Predictions of a model fitted to DFT for possibly hypothetical materials (not first-principles results).

When Zr0.82Si0.1B0.08O1.106N0.57 glass is calculated with ML-r2SCAN with HSE06's shift (remark: a learned potential made the glass; this method failed a lab check), the real part of the refractive index at 633 nm is 2.37.
When TiO1.687N0.209 glass is calculated with ML-r2SCAN with HSE06's shift (remark: a learned potential made the glass; this method failed a lab check), the real part of the refractive index at 633 nm is 2.55.
We ran ML-r2SCAN with HSE06's shift on Si0.95Bi0.05O1.436N0.359 glass (remark: a learned potential made the glass; this method failed a lab check) and found that its real part of the refractive index at 633 nm is 1.63.
We ran ML-r2SCAN with HSE06's shift on 28.2In2O3–47.4SnO2–15.4SiO2–9GeO2 glass (mol%) (remark: a learned potential made the glass; this method failed a lab check) and found that its real part of the refractive index at 633 nm is 1.99.
We ran ML-r2SCAN with HSE06's shift on amorphous N88Y12 oxide (remark: a learned potential made the glass; this method failed a lab check) and found that its real part of the refractive index at 633 nm is 1.75.
When 83.2SiO2–5.3P2O5–11.6HfO2 glass (mol%) is calculated with ML-r2SCAN with HSE06's shift (remark: a learned potential made the glass; this method failed a lab check), the real part of the refractive index at 633 nm is 1.52.
When 77.3BaO–22.7Al2O3 glass (mol%) is calculated with ML-r2SCAN with HSE06's shift (remark: a learned potential made the glass; this method failed a lab check), the real part of the refractive index at 633 nm is 1.83.
We ran ML-r2SCAN with HSE06's shift on amorphous Si53La47 oxide (remark: a learned potential made the glass; this method failed a lab check) and found that its real part of the refractive index at 633 nm is 1.79.